amorphous Sb28Ge18S54
functional: ML-r2SCAN+rVV10
remark: a learned potential made the glass
mean coordination: 2.7

melt-quenched amorphous SiC:H (72 at.% Si, 17 at.% C and 11 at.% H, 2.281 g/cm3)
functional: ML-r2SCAN+rVV10
remark: a learned potential made the glass; the potential biases the coordination
mean coordination: 4.0

melt-quenched amorphous GaTeSe (atomic ratio Ga:Te:Se = 34:29:37)
functional: ML-r2SCAN+rVV10
remark: a learned potential made the glass
mean coordination: 3.0

melt-quenched amorphous TiNH (atomic ratio Ti:N:H = 44:14:42, 2.176 g/cm3)
functional: ML-r2SCAN+rVV10
remark: a learned potential made the glass; the potential biases the coordination
mean coordination: 6.9

a-WSiP (atomic ratio W:Si:P = 64:15:21)
functional: ML-r²SCAN
remark: a learned potential made the glass
mean coordination: 11.3

melt-quenched amorphous HfNbBiGe (atomic ratio Hf:Nb:Bi:Ge = 19:12:6:63)
functional: ML-r²SCAN
remark: a learned potential made the glass
mean coordination: 8.2

melt-quenched amorphous HfSbSe (atomic ratio Hf:Sb:Se = 17:38:45)
functional: ML-r2SCAN+rVV10
remark: a learned potential made the glass
mean coordination: 3.8

melt-quenched amorphous SiBN:H (10 at.% Si, 17 at.% B, 20 at.% N and 53 at.% H, 2.153 g/cm3)
functional: ML-r2SCAN+rVV10
remark: a learned potential made the glass; the potential biases the coordination
mean coordination: 3.9

a-TaNbB (atomic ratio Ta:Nb:B = 74:4:22)
functional: ML-r²SCAN
remark: a learned potential made the glass
mean coordination: 12.1

amorphous Fe48B42Zr10
functional: ML-r²SCAN
remark: a learned potential made the glass
mean coordination: 11.3

melt-quenched amorphous SrBH (atomic ratio Sr:B:H = 62:8:30, 2.213 g/cm3)
functional: ML-r2SCAN+rVV10
remark: a learned potential made the glass; the potential biases the coordination
mean coordination: 7.3

a-ZnCoSiB (atomic ratio Zn:Co:Si:B = 43:25:14:18)
functional: ML-r²SCAN
remark: a learned potential made the glass
mean coordination: 10.8

melt-quenched amorphous SiP (atomic ratio Si:P = 85:15)
functional: ML-r2SCAN+rVV10
remark: a learned potential made the glass
mean coordination: 5.2

a-WHfNi (atomic ratio W:Hf:Ni = 48:45:7)
functional: ML-r²SCAN
remark: a learned potential made the glass
mean coordination: 12.6

a-NbFe (atomic ratio Nb:Fe = 81:19, 2.368 g/cm3)
functional: ML-r2SCAN+rVV10
remark: a learned potential made the glass; the potential biases the coordination
mean coordination: 9.8

melt-quenched amorphous PbSiTeS (atomic ratio Pb:Si:Te:S = 53:16:24:7)
functional: ML-r2SCAN+rVV10
remark: a learned potential made the glass
mean coordination: 4.6

a-CoYP (atomic ratio Co:Y:P = 56:16:28)
functional: ML-r²SCAN
remark: a learned potential made the glass
mean coordination: 11.1

melt-quenched amorphous GeSbSe (atomic ratio Ge:Sb:Se = 8:9:83)
functional: ML-r2SCAN+rVV10
remark: a learned potential made the glass
mean coordination: 2.3

melt-quenched amorphous AgGaTeSe (atomic ratio Ag:Ga:Te:Se = 27:22:14:37)
functional: ML-r2SCAN+rVV10
remark: a learned potential made the glass
mean coordination: 4.3

amorphous Ti60B26Cu14
functional: ML-r²SCAN
remark: a learned potential made the glass
mean coordination: 11.7

amorphous P13Se49Te38
functional: ML-r2SCAN+rVV10
remark: a learned potential made the glass
mean coordination: 2.2

melt-quenched amorphous HfC (atomic ratio Hf:C = 32:68, 2.718 g/cm3)
functional: ML-r2SCAN+rVV10
remark: a learned potential made the glass; the potential biases the coordination
mean coordination: 4.3

a-MoSi (atomic ratio Mo:Si = 66:34)
functional: ML-r²SCAN
remark: a learned potential made the glass
mean coordination: 12.4

melt-quenched amorphous GeSbSeS (atomic ratio Ge:Sb:Se:S = 5:34:9:52)
functional: ML-r2SCAN+rVV10
remark: a learned potential made the glass
mean coordination: 2.5

a-FeCoBP (atomic ratio Fe:Co:B:P = 60:14:17:9)
functional: ML-r²SCAN
remark: a learned potential made the glass
mean coordination: 12.0

melt-quenched amorphous ZrFeH (atomic ratio Zr:Fe:H = 64:12:24, 2.102 g/cm3)
functional: ML-r2SCAN+rVV10
remark: a learned potential made the glass; the potential biases the coordination
mean coordination: 9.0

amorphous C60B40 at 2.610 g/cm³
functional: ML-r2SCAN+rVV10
remark: a learned potential made the glass; the potential biases the coordination
mean coordination: 3.9

a-FeNbCo (atomic ratio Fe:Nb:Co = 66:24:10)
functional: ML-r²SCAN
remark: a learned potential made the glass
mean coordination: 12.7

a-TaZrCaTi (atomic ratio Ta:Zr:Ca:Ti = 41:30:15:14)
functional: ML-r²SCAN
remark: a learned potential made the glass
mean coordination: 12.3

melt-quenched amorphous TaSiSe (atomic ratio Ta:Si:Se = 7:38:55)
functional: ML-r2SCAN+rVV10
remark: a learned potential made the glass
mean coordination: 3.1

a-LaZr (2.283 g/cm3)
functional: ML-r2SCAN+rVV10
remark: a learned potential made the glass; the potential biases the coordination
mean coordination: 9.1

melt-quenched amorphous AsSbSeS (atomic ratio As:Sb:Se:S = 27:29:27:17)
functional: ML-r2SCAN+rVV10
remark: a learned potential made the glass
mean coordination: 2.6